Calculated results with some random noise added

Interstitial Ar diffusion in TiO2 (P42/mnm) (rutile, charge 0) was studied in approximate r2SCAN (remark: In r2SCAN a form with the displaced host atom further from the guest, or the host further rearranged, lies up to 0.3 eV below the lowest compact form), where its migration barrier (along [0 0 1]) equals 0.9 eV.

Within approximate r2SCAN, Co in interstitial configuration in the 0 charge state in cuprite Cu2O (unpaired electrons: 3) (remark: The search reached its limit of time before it had tried every likely hop, so a lower path is likelier than usual; Not every hop of the path was converged in the final supercell) is found to have an activation energy for migration (in all three dimensions) of 1.19 eV.

Within approximate HSE06, interstitial As, q = +5 in ZrO2 (monoclinic) is found to have a kinetic barrier to long-range diffusion (along [1 0 1]) of 2.4 eV.

Ti in interstitial configuration, q = +4 in 3C-SiC was studied in approximate r2SCAN, where its diffusion barrier (in all three dimensions) equals 3.59 eV.